formula; theory; remark; Young's modulus of elasticity [GPa]
glassy Co35N7H58 (ρ = 2.044 g/cm³); ML-r²SCAN+rVV10; a learned potential made the glass; 126
glassy Ge8Sb41S51; ML-r²SCAN+rVV10; a learned potential made the glass; 21.6
non-crystalline Al64Os36 (ρ = 2.266 g/cm³); ML-r²SCAN+rVV10; a learned potential made the glass; 165
glassy Al11As22Sb19Te48; ML-r²SCAN+rVV10; a learned potential made the glass; 23.7
glassy Sn9Ge21Te42Se28; ML-r²SCAN+rVV10; a learned potential made the glass; 20.2
amorphous Mo68Mg18Sr14 oxide; ML-r²SCAN+rVV10; a learned potential made the glass; 48.3
amorphous Mo73P19Bi8 oxide; ML-r²SCAN+rVV10; a learned potential made the glass; 41.8
glassy Hf0.82La0.18O0.995N0.61; ML-r²SCAN+rVV10; a learned potential made the glass; 139
amorphous Ni31Co53B9P7; ML-r2SCAN; "a learned potential made the glass; the modulus is about 15% above a fully relaxed glass's"; 146
amorphous Al20Si27Te53; ML-r²SCAN+rVV10; a learned potential made the glass; 29.5
non-crystalline Co65Ta4B31; ML-r2SCAN; "a learned potential made the glass; the modulus is about 15% above a fully relaxed glass's"; 212
amorphous La51Ba43Zn6 oxide; ML-r²SCAN+rVV10; a learned potential made the glass; 51.4
amorphous Hf70Ni24Cu6 oxide; ML-r²SCAN+rVV10; a learned potential made the glass; 140
glassy Si0.51B0.29Al0.2O0.571N0.789; ML-r²SCAN+rVV10; a learned potential made the glass; 156
glassy Si0.88Ba0.12O0.357N1.015; ML-r²SCAN+rVV10; a learned potential made the glass; 155
amorphous As20Sb5Se75; ML-r²SCAN+rVV10; a learned potential made the glass; 14.0
glassy Si0.79Al0.21O1.028N0.578; ML-r²SCAN+rVV10; a learned potential made the glass; 142
glassy 43.4Ta2O5·45HfO2·11.6Ga2O3; ML-r²SCAN+rVV10; a learned potential made the glass; 104
glassy Ni13B10C77 (ρ = 2.040 g/cm³); ML-r²SCAN+rVV10; a learned potential made the glass; 201
glassy Lu23Ge28Si35Se14; ML-r²SCAN+rVV10; a learned potential made the glass; 77
amorphous Zn51In35Ga14 oxide; ML-r²SCAN+rVV10; a learned potential made the glass; 100
non-crystalline Co79Sr10Cu8Si3; ML-r2SCAN; "a learned potential made the glass; the modulus is about 15% above a fully relaxed glass's"; 94
glassy Nb22Se24S54; ML-r²SCAN+rVV10; a learned potential made the glass; 24.4
glassy W41Sb9Te15Se35; ML-r²SCAN+rVV10; a learned potential made the glass; 53
glassy Sn49Ge36Te15; ML-r²SCAN+rVV10; a learned potential made the glass; 48.9
amorphous La67Pb17Nb16 oxide; ML-r²SCAN+rVV10; a learned potential made the glass; 67
glassy Zr40Si60 (ρ = 2.221 g/cm³); ML-r²SCAN+rVV10; a learned potential made the glass; 128
non-crystalline Co53Fe33Mg9B5; ML-r2SCAN; "a learned potential made the glass; the modulus is about 15% above a fully relaxed glass's"; 138
glassy 81.7SiO2·18.3Nb2O5; ML-r²SCAN+rVV10; a learned potential made the glass; 59
glassy Ge39As34Te27; ML-r²SCAN+rVV10; a learned potential made the glass; 35.0
glassy Si0.95Mg0.05O0.515N0.957; ML-r²SCAN+rVV10; a learned potential made the glass; 193
glassy Fe39B34P27; ML-r2SCAN; "a learned potential made the glass; the modulus is about 15% above a fully relaxed glass's"; 180